At the ML-r2SCAN+rVV10 shifted to the HSE06 gap level, K3NaLi2Pa2Se8 in P2/m shows a refractive index at long wavelengths of 2.33.
According to ML-r2SCAN+rVV10 shifted to the HSE06 gap, CaAl2SnAs4 in I-42m has a refractive index at long wavelengths of 3.10.
According to ML-r2SCAN shifted to the HSE06 gap with spin–orbit coupling, Pb4Zn2Si3O11(SO4) in P2_1, #4 has a refractive index at long wavelengths of 1.90.
At the ML-r2SCAN shifted to the HSE06 gap level, Cs5Sn4H9 in P6_3/mmc, #194 shows a refractive index at long wavelengths of 2.21.
At the ML-r2SCAN shifted to the HSE06 gap level, Ce3As2N2 in C2/m, #12 shows a refractive index at long wavelengths of 4.30.
At the ML-r2SCAN shifted to the HSE06 gap level, Ca2GeB2O7 in P-42_1m, #113 shows a refractive index at long wavelengths of 1.73.
According to ML-r2SCAN shifted to the HSE06 gap with spin–orbit coupling, TlBe2YBr8 in R-3 has a refractive index at long wavelengths of 1.91.
At the ML-r2SCAN+U shifted to the HSE06 gap level, Rb2Np2CrFeO12 in R3 shows a refractive index at long wavelengths of 2.12.
At the ML-r2SCAN+U shifted to the HSE06 gap level, CuCoTeO6 in P-31c, #163 shows a refractive index at long wavelengths of 2.95.
At the ML-r2SCAN shifted to the HSE06 gap level, Nd2Mo3O12 in C2/c, #15 shows a refractive index at long wavelengths of 2.06.
According to ML-r2SCAN+rVV10 shifted to the HSE06 gap, C8H8O4W in Aea2 has a refractive index at long wavelengths of 1.86.
According to ML-r2SCAN shifted to the HSE06 gap, LiAg2PaS4 in P2/m, #10 has a refractive index at long wavelengths of 2.82.
At the ML-r2SCAN+rVV10 shifted to the HSE06 gap level, tin(IV) fluoride in P2_1/c, #14 shows a refractive index at long wavelengths of 1.534.
At the ML-r2SCAN+rVV10 shifted to the HSE06 gap level, Sr2NpLaAs4 in P2/m, #10 shows a refractive index at long wavelengths of 3.64.
According to ML-r2SCAN shifted to the HSE06 gap, Y4In4O11 in P1, #1 has a refractive index at long wavelengths of 2.18.
At the ML-r2SCAN shifted to the HSE06 gap level, CsRb2YF6 in C2/m, #12 shows a refractive index at long wavelengths of 1.417.
At the ML-r2SCAN+U shifted to the HSE06 gap level, ZnMnTi(CaO4)3 in Cc, #9 shows a refractive index at long wavelengths of 2.01.
At the ML-r2SCAN+rVV10 shifted to the HSE06 gap level, LiInGaGeAs in Pmc2_1, #26 shows a refractive index at long wavelengths of 3.76.
According to ML-r2SCAN+rVV10 shifted to the HSE06 gap, (NH4)4P2O7 in C2/c, #15 has a refractive index at long wavelengths of 1.533.
At the ML-r2SCAN shifted to the HSE06 gap with spin–orbit coupling level, boron trifluoride in P6_3/mmc, #194 shows a refractive index at long wavelengths of 1.370.
At the ML-r2SCAN+rVV10 shifted to the HSE06 gap level, Mg5ZnCl12 in C2/m, #12 shows a refractive index at long wavelengths of 1.71.
At the ML-r2SCAN+rVV10 shifted to the HSE06 gap level, Cs2Se2 in P-62m shows a refractive index at long wavelengths of 1.88.
At the ML-r2SCAN+rVV10 shifted to the HSE06 gap level, C8H11Br2N3O4 in P-1, #2 shows a refractive index at long wavelengths of 1.73.
At the ML-r2SCAN+rVV10 shifted to the HSE06 gap level, Ge14H12N2O4SZn in P-1, #2 shows a refractive index at long wavelengths of 2.38.
According to ML-r2SCAN shifted to the HSE06 gap, ClTlTcF6 in P-31c has a refractive index at long wavelengths of 1.66.
According to ML-r2SCAN shifted to the HSE06 gap, Cs4K4HgPb3F24 in P21/m has a refractive index at long wavelengths of 1.547.
At the ML-r2SCAN shifted to the HSE06 gap level, Ca3BN2I3 in Amm2, #38 shows a refractive index at long wavelengths of 1.99.
At the ML-r2SCAN shifted to the HSE06 gap level, Ba11Zn6Si2P8N6 in P-1, #2 shows a refractive index at long wavelengths of 2.78.
According to ML-r2SCAN+rVV10 shifted to the HSE06 gap, CaY2Se2S2 in P2/m, #10 has a refractive index at long wavelengths of 2.36.
At the ML-r2SCAN shifted to the HSE06 gap level, Rb2Bi2Lu2O7 in P-3m1, #164 shows a refractive index at long wavelengths of 1.95.
At the ML-r2SCAN shifted to the HSE06 gap level, CsK(GaH4)2 in R-3m, #166 shows a refractive index at long wavelengths of 1.62.
At the ML-r2SCAN+U shifted to the HSE06 gap level, CrSiO3 in Pnma, #62 shows a refractive index at long wavelengths of 1.89.